Within ML-DFT (r2SCAN), AgIn2PSe2 (space group I-4m2) is found to have an optical dielectric constant calculated with r2SCAN of 9.1. Within ML-r2SCAN+U and HSE06, BaY4MgCrP2O14 (space group P-1) is found to have an ε_∞ of 3.39. NiKIO6 (space group P312) was studied in ML-r2SCANh, where its ε_∞ equals 3.95. CrRbF4 (space group C2/c) was studied in ML-hybrid DFT (HSE06), where its ε_∞ equals 2.23.